Within ML-r²SCAN, the (101) face of RuS₂ (ruthenium(IV) sulfide) (Pnnm, #58) is found to have an ionization energy of 4.94 eV.
Within ML-r²SCAN, amorphous O50B35Si15 oxynitride with 46% N (remark: a learned potential made the glass) is found to have a static dielectric constant of 5.27.
the ThO₂(111) (fluorite structure)–Pt(001) interface was studied in ML-r²SCAN+rVV10 with HSE06 band edges, where its electron barrier equals 3.25 eV.
a MgS₀.₈₇₅Te₀.₁₂₅/In₀.₁₂₅Ga₀.₈₇₅P heterostructure on Ge(110) was studied in ML-HSE06 with spin–orbit coupling (remark: this method failed a lab check), where its electron barrier from the first layer into the second equals -0.33 eV.
Within ML-r²SCAN, a CaAg/Si(100) stack is found to have an interface energy of -0.01 J/m².
a Zn₀.₄₃₇₅Cd₀.₁₈₇₅Mg₀.₃₇₅Se₀.₅₆₂₅Te₀.₄₃₇₅/In₀.₃₁₂₅Al₀.₆₈₇₅As₀.₈₇₅P₀.₁₂₅ heterostructure on Zn₀.₆₂₅Cd₀.₃₇₅Se(001) was studied in ML-HSE06 with spin–orbit coupling (remark: this method failed a lab check), where its electron barrier from the first layer into the second equals 0.11 eV.
Within ML-r²SCAN, intermetallic Zr₃Pd₁₂Zn (P4/mmm, #123) is found to have a bulk modulus of 180 GPa.
amorphous As29Sb7Te49Se15 was studied in ML-HSE (remark: a learned potential made the glass), where its estimated gap without tail states equals 1.42 eV.
Sr₀.₃₈Nb₀.₃₃Y₀.₁₆Si₀.₁₃O₁.₇ glass was studied in ML-r²SCAN with HSE06's shift (remark: a learned potential made the glass; this method failed a lab check), where its estimated Tauc gap equals 4.78 eV.
a GaAs/In₀.₅₆₂₅Al₀.₄₃₇₅P heterostructure on InP(110) was studied in ML-HSE06 with spin–orbit coupling (remark: this method failed a lab check), where its hole barrier from the first layer into the second equals 0.68 eV.
an Ag₃Sn/3C-SiC(110) stack was studied in ML-r²SCAN with HSE06 band edges (remark: this method failed a lab check), where its electron barrier equals 0.60 eV.
Within ML-r²SCAN, La₁₈Sb₂AsSe₁₅ (R3m, #160) is found to have a shear modulus of 35.2 GPa.
Se₀.₅₅As₀.₂₇Ge₀.₁₈ glass was studied in an ML model of a learned potential, where its density equals 4.17 g/cm³.
Within ML-r²SCAN, the intermetallic Zr₃Fe₂(103) surface (P4/mmm, #123) is found to have a work function of 3.83 eV.
Within ML-r²SCAN, with HSE06's ε∞, the dysprosium indium sulfide Dy₃InS₆ (Pnnm, #58) is found to have a static dielectric constant of 20.2.
Ra2Cu5Si2O10 (Cc) was studied in ML-r²SCAN+U, where its bulk modulus equals 85 GPa.
Si₀.₆₃B₀.₂Al₀.₁₄Ti₀.₀₃O₁.₈₃ glass was studied in ML-r²SCAN+rVV10 (remark: a learned potential made the glass), where its formation energy equals -2.91 eV/atom.
the titanium vanadium nitride TiVN₂ (R-3m, #166) was studied in ML-r²SCAN+rVV10, where its bulk modulus equals 283 GPa.
the MnCl(SeH)₂ homobilayer was studied in ML-r²SCAN+rVV10 (remark: this method failed a lab check), where its work of separation equals 0.292 J/m².
Within ML-r²SCAN, the potassium phosphide K₃P₁₁ (Pbcn, #60) is found to have a mean linear thermal expansion at 300 K of 27.9 ppm/K.
Within ML-r²SCAN+rVV10, the SbAsO₄(100) surface (P2₁/c, #14) is found to have an ionization energy of 6.97 eV.
Ni₂Co₃ZrCs₅O₁₂ (P-1, #2) was studied in ML-r²SCAN, where its formation energy equals -1.65 eV/atom.
CaSnF₆(01-12)/BaO(100), lattice match 2 was studied in ML-r²SCAN+rVV10 with HSE06 band edges, where its valence offset (film less substrate) equals -6.44 eV.
Within ML-r²SCAN+rVV10 with HSE06 band edges, NdOCl(001)/IrP₃(100) (remark: 4f levels left out) is found to have a valence offset (film less substrate) of -2.75 eV.